Values estimated by a neural network for possibly hypothetical materials (not first-principles results).

zinc-blende silver bromide, (1 1 0)-oriented surface | ML-r²SCAN | ionization energy 6.4 eV